Estimates, from a fitted model

# ML-estimated formation enthalpy [eV/atom]; ML-estimated polycrystalline bulk modulus [GPa]; ML-estimated thermal conductivity [W/m·K]; ML-estimated Young's modulus [GPa]; ML-estimated volume per atom [Å³]
LiS = -1.14 31.8 2.45 49.6 16.98
Sb7Ir3 = -0.43 136 11.7 187 22.5
rhombohedral CuSr3TeO6 [R-3c] = -2.31 91 1.49 114 15.07
Ce0.8La0.2O1.885 = -3.80 184 6.5 203 13.90
orthorhombic Bi3Rb4 [Cmcm] = -0.49 15.0 0.55 17.0 45.5
TiGd2 = -0.07 45.0 7.6 62 27.4
CdSi = 0.09 65 24.3 72 20.3
PdRbICl2 = -1.16 15.2 0.84 17.9 30.9
monoclinic Rb2SW3O13 [P2_1/c] = -2.10 48.2 1.48 62 15.11
MgIr3 = -0.22 240 35.1 300 14.48
MoFe = 0.02 246 17.5 265 13.24
LaSi0.62Ni4.38 = -0.41 131 16.8 156 14.49
orthorhombic Ge4Au [Aea2] = 0.05 79 18.3 75 19.12
Al0.6In0.4N = -0.98 173 22.0 238 12.16
Co2SrGe = -0.30 72 10.3 99 19.23
I4Mn = -0.43 13.1 0.94 18.4 38.9
Mg2AsHO5 = -2.26 85 4.56 133 10.56
La2Ge3Si6P14 = -0.43 63 2.71 95 20.3
PdMgSr = -0.52 45.6 36.4 51 25.0
MgSb = -0.37 42.1 2.90 58 27.2
Pd2Y = -0.85 127 24.0 133 18.25
CsMgF3 [Pm-3m] = -3.57 56 3.01 84 15.70
MoSe3 = -0.49 35.5 5.0 53 22.1
Ga6Ge = -0.01 59 33.3 62 19.14